Calculated results with some random noise added

With approximate HSE, we obtain for F at the C position next to a Si antisite on the C site (F<sub>C</sub>–Si<sub>C</sub>) in 4H-silicon carbide (P6<sub>3</sub>mc, no. 186) a pair binding energy ((F<sub>C</sub>–Si<sub>C</sub>) (q = 0) formed from F<sub>C</sub> (q = 0) + Si<sub>C</sub> (q = 0), positive means attraction) of 1.57 eV.

With approximate HSE, we obtain for interstitial N diffusion in monoclinic hafnium oxide (q=+3) a barrier to migration along the (1 0 0) plane of 1.6 eV.

Calculations on F at the N position next to Zn at the Ga position (F<sub>N</sub>–Zn<sub>Ga</sub>) in alpha-gallium nitride with approximate HSE yield a pair binding energy ((F<sub>N</sub>–Zn<sub>Ga</sub>) (q = +1) formed from F<sub>N</sub> (q = +2) + Zn<sub>Ga</sub> (q = -1), positive means attraction) of 1.53 eV.

With approximate HSE, we obtain for B at the Si position next to F at the O position (B<sub>Si</sub>–F<sub>O</sub>) in α-quartz silica (remark: B_Si–F_O(-2) has rearranged away from the named sites) a pair binding energy (Fermi energy at the conduction band edge, positive means attraction) of -0.91 eV.

With approximate HSE, we obtain for Si at the Al position next to an Al vacancy (Si<sub>Al</sub>–V<sub>Al</sub>) in θ-alumina (C2/m, no. 12) (remark: the host may rearrange around Si_Al–v_Al(0)) a pair binding energy ((Si<sub>Al</sub>–V<sub>Al</sub>) (q = 0) formed from Si<sub>Al</sub> (q = +1) + V<sub>Al</sub> (q = -1), positive means attraction) of 0.64 eV.

Calculations on a N vacancy next to a Si vacancy (V<sub>N</sub>–V<sub>Si</sub>) in β-silicon nitride (P6<sub>3</sub>/m, no. 176) with approximate HSE yield an ε(2+/+) − E<sub>v</sub> of 0.04 eV.

With approximate r²SCAN, we obtain for interstitial Ar diffusion in hexagonal boron nitride (q=0) a barrier to migration along the (0 0 1) plane of 0.33 eV.

Calculations on La at the Hf position next to Y at the Zr position (La<sub>Hf</sub>–Y<sub>Zr</sub>) in monoclinic HfZrO<sub>4</sub> (HZO) (Pc, no. 7) (ordered alloy structure) with approximate HSE (remark: the host may rearrange around La_Hf–Y_Zr(+2); the host may rearrange around La_Hf(+1); the host may rearrange around Y_Zr(+1)) yield a pair binding energy ((La<sub>Hf</sub>–Y<sub>Zr</sub>) (q = +2) formed from La<sub>Hf</sub> (q = +1) + Y<sub>Zr</sub> (q = +1), positive means attraction) of 0.28 eV.

Calculations on C on Si's site next to Sn on Si's site in diamond cubic Si (Fd-3m) with approximate HSE yield a pair binding energy (Fermi energy at the conduction band edge, positive means attraction) of 0.26 eV.